Machine-learning estimates, not calculations

ML-estimated HSE06 run on m-hafnium(IV) oxide, C_Hf–Mn_i (remark: shallow levels aren't counted) finished: charge-state transition level (+4/+3) referenced to the VBM = 1.32 eV
ML-predicted HSE06 run on 3C-carborundum, Cl_C–Te_Si (remark: shallow levels aren't counted) finished: charge-state transition level (+2/+1) referenced to the VBM = 1.85 eV